Predictions of a model fitted to DFT for real and hypothetical materials.

Sr6In3AgGe6Pd2 [Pmm2] | ML-r²SCAN | worst-axis ρ0λ: 111 ×10⁻¹⁶ Ω m²
WRuNi2 [#119] | ML-r²SCAN | worst-axis ρ0λ: 11.2 ×10⁻¹⁶ Ω m²
BaNiBi2 [#47] | ML-r2SCAN+rVV10 | worst-axis ρ0λ: 59 ×10⁻¹⁶ Ω m²
Ca4Al3Bi [#25] | ML-r²SCAN | worst-axis ρ0λ: 90 ×10⁻¹⁶ Ω m²
SrRuZnAs [#129] | ML-r²SCAN | worst-axis ρ0λ: 86 ×10⁻¹⁶ Ω m²
Hf3Si2Rh [#123] | ML-r²SCAN | worst-axis ρ0λ: 25.2 ×10⁻¹⁶ Ω m²
Ca3Pt2Zn4 [#12] | ML-r²SCAN | worst-axis ρ0λ: 22.0 ×10⁻¹⁶ Ω m²
Ra2AgSnSe10 [I4/mmm] | ML-r2SCAN+rVV10 | worst-axis ρ0λ: 207 ×10⁻¹⁶ Ω m²
Sc4Co2Zn3 [P42/mcm] | ML-r²SCAN | worst-axis ρ0λ: 31.2 ×10⁻¹⁶ Ω m²
Ta2WGa2 [P4/mbm] | ML-r²SCAN | worst-axis ρ0λ: 34.5 ×10⁻¹⁶ Ω m²
Mg4B3 [#148] | ML-r²SCAN | worst-axis ρ0λ: 20.2 ×10⁻¹⁶ Ω m²
VCoIr [#194] | ML-r²SCAN | worst-axis ρ0λ: 26.0 ×10⁻¹⁶ Ω m²
Ba2SrGa18Co2Ni [#12] | ML-r²SCAN | worst-axis ρ0λ: 38.6 ×10⁻¹⁶ Ω m²
RhPdIn2 [#58] | ML-r²SCAN | worst-axis ρ0λ: 15.9 ×10⁻¹⁶ Ω m²
Ni3ZnIn3 [#166] | ML-r²SCAN | worst-axis ρ0λ: 10.8 ×10⁻¹⁶ Ω m²
Cr8In8IrC8 [#156] | ML-r²SCAN | worst-axis ρ0λ: 209 ×10⁻¹⁶ Ω m²
ordered Sr0.5Ca0.5AuZn [#164] | ML-r²SCAN | worst-axis ρ0λ: 23.0 ×10⁻¹⁶ Ω m²
Sr2Ir3PdPt4 [#115] | ML-r²SCAN | worst-axis ρ0λ: 31.4 ×10⁻¹⁶ Ω m²
Nb3Ru3Ga2 [R3m] | ML-r²SCAN | worst-axis ρ0λ: 47.7 ×10⁻¹⁶ Ω m²
Hf6CoMn [#139] | ML-r²SCAN | worst-axis ρ0λ: 25.2 ×10⁻¹⁶ Ω m²
ZrNi2Ir2 [P4/nmm] | ML-r²SCAN | worst-axis ρ0λ: 18.2 ×10⁻¹⁶ Ω m²
Y2Co2CuB2 [#65] | ML-r²SCAN | worst-axis ρ0λ: 34.9 ×10⁻¹⁶ Ω m²
Ti5Fe8PtW [P31m] | ML-r²SCAN | worst-axis ρ0λ: 24.7 ×10⁻¹⁶ Ω m²
Pd2MgTiSn [#123] | ML-r²SCAN | worst-axis ρ0λ: 37.2 ×10⁻¹⁶ Ω m²